These calculated values have been blurred a little, so none is exact

| Crystal | Space group | System | Theory | Remark | Result |
|---|---|---|---|---|---|
| 4H-carborundum | P6$_3$mc | fluorine-phosphorus pair ($\mathrm{F_{C}}$–$\mathrm{P_{C}}$) | approximate DFT-HSE06 | - | E$_b$ (Fermi energy at the conduction band edge, isolated defects minus complex) 1.28 eV |
| monoclinic hafnium dioxide | P2$_1$/c | carbon-strontium pair ($\mathrm{C_{O}}$–$\mathrm{Sr_{Hf}}$) | approximate DFT-HSE06 | the host may rearrange around Sr_Hf(0) | E$_b$ (neutral pair from neutral constituents, isolated defects minus complex) 4.99 eV |